Learned estimates of DFT results:

When a S interstitial defect (S_i) in GaInSb2 in P-4m2, #115 is calculated with an ML model of the study of a defect (r2SCAN+rVV10, against HSE06's band edges) (remark: further charges may be stable), the E_form (mid-gap Fermi level, growth conditions favoring the defect) is 1.88 eV.